ML estimates for real and hypothetical materials (not first-principles results).

Calculations on cubic SrF$_2$ (111) on tetragonal BaS$_3$ (001) with ML-r2SCAN+rVV10 with HSE06 band edges yield an E$_v$(SrF$_2$) - E$_v$(BaS$_3$) of -3.58 eV. With ML-r2SCAN+rVV10 with HSE06 band edges, we obtain for hexagonal AgCoO$_2$ (0001) on antifluorite Na$_2$Te (110) an E$_v$(AgCoO$_2$) - E$_v$(Na$_2$Te) of 0.39 eV. With ML-HSE06 with spin–orbit coupling, we obtain for the interface of In$_{0.0625}$Ga$_{0.9375}$Sb with In$_{0.5}$Al$_{0.5}$As$_{0.8125}$P$_{0.1875}$ on a (001) InP$_{0.375}$Sb$_{0.625}$ substrate (remark: this method failed a lab check) an E$_c$(In$_{0.5}$Al$_{0.5}$As$_{0.8125}$P$_{0.1875}$) - E$_c$(In$_{0.0625}$Ga$_{0.9375}$Sb) of -0.12 eV. With ML-r2SCAN+U, we obtain for Al$_2$WO$_6$ (010) [Pc] an ionisation energy of 7.87 eV. With ML-r²SCAN, we obtain for ZrO$_3$ [P2/m] an estimated energy gap of 2.71 eV. Calculations on amorphous ZnO–SiO$_2$–WO$_3$–SnO$_2$ (38 mol% ZnO, 25 mol% SiO$_2$, 23 mol% WO$_3$, 14 mol% SnO$_2$) with ML-r2SCAN with HSE06's shift (remark: a learned potential made the glass; this method failed a lab check) yield an estimated optical band gap E$_g$ from the Tauc plot of 4.19 eV. Calculations on Y$_2$InN [Pm-3m] with ML-r²SCAN yield an electrical resistivity at 300 K of 34.0 μΩ-cm. With ML-r2SCAN+rVV10, we obtain for C$_{10}$H$_{10}$N$_2$O$_8$ (100) [P-1] an ionisation energy of 6.27 eV. With ML-r²SCAN, we obtain for MgSnAs$_2$ [I-42d] (remark: without LO-TO splitting) a highest Γ-point phonon frequency of 289 1/cm. With ML-r2SCAN+rVV10, we obtain for the Ru (11-20)/ML PtSe$_2$ contact an energy per unit area to separate the interface into unrelaxed slabs of 3.88 J/m2. With ML-r²SCAN, we obtain for Zn$_3$CrN$_4$ [Pmn2$_1$] (T/K = 300) a κ$_L$ (isotopically pure) of 28.8 W m-1 K-1. Calculations on cubic GaP (110) grown on ferroelectric orthorhombic ZrO$_2$ (100) with ML-r2SCAN+rVV10 (remark: this method failed a lab check) yield an interface separation energy of 0.86 J/m2. Calculations on Ag$_5$Sb [Cmmm] with ML-r²SCAN yield a formation energy of 0.05 eV atom⁻¹. Calculations on a Va$_\text{Ba}^{0}$ center in BaLa$_2$O$_4$ [Pnma] (under barium-rich conditions) with ML-r²SCAN yield a defect formation energy of 7.64 eV. With an ML model of the study of adsorption in HSE06 (starting from r2SCAN's structures), we obtain for the (11-20) surface of BiCrUO6 [P-31c] an E$_{ads}$(H) from HSE06 of -0.99 eV. With ML-r2SCAN+U, we obtain for LiMgVO$_4$ [Imma] a conduction-band effective mass of 5.7 m0.